Machine-learning estimates, not calculations

At the estimated HSE06 level, an extra, interstitial Cu atom next to an extra, interstitial H atom in 4H-SiC (remark: shallow levels aren't counted) shows a +2/0 ionization level above the VBM of 1.14 eV.
According to ML-estimated HSE06, Li at an Al site paired with interstitial O in corundum (Al2O3) (remark: shallow levels aren't counted) has a -2/-4 level, VBM-referenced of 5.02 eV.
At the surrogate HSE06 level, Si substituting for Hf next to the Cd-on-Hf substitution in HfO2 (Pca21) (remark: shallow levels aren't counted) shows a (0/-1) level measured from the valence band maximum of 1.34 eV.
At the surrogate HSE06 level, Mn on Al's site next to interstitial Mn in wurtzite AlN (P63mc) (remark: shallow levels aren't counted) shows a transition level above valence band (+3/+2) of 0.74 eV.